Machine-learning estimates for real and hypothetical materials (not calculations).

intermetallic CrPdRuRh (Pmmm)
functional: ML-r2SCAN
vF,rms: 3.96 ×10⁵ m/s